Task: estimate the ML-r2SCAN+U and HSE06 result for HfAl₂Ni₃O₉ [C2, #5].
Answer: static relative permittivity 14

Q: What does ML-r2SCAN and r2SCAN+rVV10 give for LaAsS3 [P4332]?
A: The static relative permittivity is 13.

Q: What does ML-r2SCAN and r2SCAN+rVV10 give for Pu₃K₆SbTe₁₂S₂ [P-1, #2]?
A: The static relative permittivity is 15.

Task: estimate the ML-r2SCAN result for BeZnMgO₃ [Pmn2₁, #31].
Answer: static relative permittivity 8

Q: What does ML-r2SCAN and HSE06 give for Gd7ScO12 [I212121]?
A: The static relative permittivity is 14.

Task: estimate the ML-r2SCANh result for Sn₂BeO₅ [Cmcm, #63].
Answer: static relative permittivity 10

Q: What does ML-r2SCAN and HSE06 give for Ca7CuRu2O12 [C2]?
A: The static relative permittivity is 16.

Task: estimate the ML-r2SCAN and HSE06 result for manganese(II) orthogermanate [R32, #155].
Answer: static relative permittivity 11

Task: estimate the ML-r2SCAN+U, with HSE06's ε∞ result for ordered Ba₄.₅Ca₁.₅Ac₂Fe₄O₁₅ [P1, #1].
Answer: static relative permittivity 25

Task: estimate the ML-r2SCAN result for Zn2SnSiN4 [I-4].
Answer: static relative permittivity 11

Q: What does ML-r2SCAN give for TiAg₂BaS₄ [I222, #23]?
A: The static relative permittivity is 15.

Task: estimate the ML-r2SCAN result for Hf₂PdO₆ [Pbcn, #60].
Answer: static relative permittivity 20

Task: estimate the ML-r2SCAN result for ordered Al₃.₂₅Ga₁.₇₅PN₄ [C2, #5].
Answer: static relative permittivity 9

Task: estimate the ML-r2SCAN result for RuSbS [P2₁/c, #14].
Answer: static relative permittivity 26

Task: estimate the ML-r2SCAN result for Sr3Ca6Ag6Pb2S14 [P1].
Answer: static relative permittivity 23

Task: estimate the ML-r2SCAN result for Ni₄Si₁₀O₂₃F₂ [P42₁2, #90].
Answer: static relative permittivity 5.2